Crystal  Symmetry  Theory  Result
Ir2NiLa3  #62  ML-r²SCAN  bare plasma frequency ωpl 1.81 eV
Sn3AlAg4Sr2  #115  ML-r²SCAN  bare plasma frequency ωpl 5.04 eV
Mn2FeNiB4  Pmma  ML-r²SCAN  bare plasma frequency ωpl 2.91 eV
Ru3Ta2La  #65  ML-r²SCAN  bare plasma frequency ωpl 3.70 eV
Co5Fe3La2LiP6  #1  ML-r²SCAN  bare plasma frequency ωpl 1.46 eV
Y4ZnSi  Pmma  ML-r²SCAN  bare plasma frequency ωpl 1.65 eV
Pt12Rh3Ni  #123  ML-r²SCAN  bare plasma frequency ωpl 5.91 eV
Mo3Sn16NbHf4  #6  ML-r²SCAN  bare plasma frequency ωpl 2.28 eV
NiRhMg3  #63  ML-r²SCAN  bare plasma frequency ωpl 4.68 eV
TiV2Cr  Immm  ML-r²SCAN  bare plasma frequency ωpl 4.38 eV
Bi2Ti3  #83  ML-r2SCAN+rVV10  bare plasma frequency ωpl 1.71 eV
Cu4NiSnPtAu3  P21/m  ML-r²SCAN  bare plasma frequency ωpl 5.39 eV
Os2Mn8C  #47  ML-r²SCAN  bare plasma frequency ωpl 2.44 eV
Ga4NiSr  #63  ML-r²SCAN  bare plasma frequency ωpl 5.14 eV
TiGeRuO6  #20  ML-r²SCAN  bare plasma frequency ωpl 0.74 eV
Ga9In3AlMg3La48  #123  ML-r²SCAN  bare plasma frequency ωpl 2.16 eV
HgTi  #123  ML-r2SCAN, from the Fermi surface  average plasma frequency ωp 4.44 eV
NaTe2O6  Fd-3m  ML-r²SCAN  bare plasma frequency ωpl 2.39 eV
SnBa2GeSe5  #36  ML-r2SCAN+rVV10  bare plasma frequency ωpl 1.65 eV
In3Ba4As4  Pmmm  ML-r²SCAN  bare plasma frequency ωpl 1.90 eV
Sn2Ru2Sc  #59  ML-r²SCAN  bare plasma frequency ωpl 3.46 eV
Mo2In2Sr3  #12  ML-r²SCAN  bare plasma frequency ωpl 2.51 eV
In3Ru2NiMg3  #189  ML-r²SCAN  bare plasma frequency ωpl 3.82 eV
Ga6CO2N2  #12  ML-r²SCAN  bare plasma frequency ωpl 3.22 eV
PdNi3La2As4  #115  ML-r²SCAN  bare plasma frequency ωpl 3.52 eV
AgGa4Ni  C2/c  ML-r²SCAN  bare plasma frequency ωpl 5.65 eV
BiSn2Ba  #63  ML-r2SCAN+rVV10  bare plasma frequency ωpl 4.12 eV
Al3Ti5Hf10Ge2  #148  ML-r²SCAN  bare plasma frequency ωpl 1.85 eV
Bi3Dy5  #62  ML-r2SCAN+rVV10  bare plasma frequency ωpl 1.73 eV
ZnMgEu6O12  #150  ML-r2SCAN+U  bare plasma frequency ωpl 0.46 eV
Au3In3Ca6Ba6N2  #187  ML-r²SCAN  bare plasma frequency ωpl 1.76 eV
In2Ir2NiScTi2  #115  ML-r²SCAN  bare plasma frequency ωpl 2.86 eV